Predictions of a model fitted to DFT for known or invented materials (not first-principles results)

[ML-r2SCAN+rVV10] Ta(110) bonded to X1 oxyorthosilicate-structured La2SiO5(−101) (remark: this method failed a lab check): work of separation (WoS) = 1.53 J/m²
[ML-r2SCAN+rVV10] Au(001) on B-ended AlB2(10−14) (aluminium diboride structure) (remark: this method failed a lab check): work of separation (WoS) = 2.62 J/m²
[ML-r2SCAN+rVV10] Rh(111) on Sn-ended Zr2SnC(0001) (211 MAX structure) (remark: this method failed a lab check): work of separation (WoS) = 3.87 J/m²
[ML-r2SCAN+rVV10] Sn(100) bonded to Si3N4(10−10) (β-silicon nitride type) (remark: this method failed a lab check): work of separation (WoS) = 1.37 J/m²
[ML-r2SCAN+rVV10] Ni(001) bonded to rhombohedral oxyfluoride-structured YOF(0001) (remark: this method failed a lab check): work of separation (WoS) = 0.62 J/m²
[ML-r2SCAN+rVV10] Sn(100) bonded to orthorhombic perovskite-structured SrSnO3(001) (remark: this method failed a lab check): work of separation (WoS) = 1.05 J/m²
[ML-r2SCAN+rVV10] Zr(0001) bonded to TiSi-terminated Mn5Si3-structured Ti5Si3(0001) (remark: this method failed a lab check): work of separation (WoS) = 3.78 J/m²
[ML-r2SCAN+rVV10] Ca(001) bonded to Fe2P-structured Pd2Si(11−21) (remark: this method failed a lab check): work of separation (WoS) = 2.32 J/m²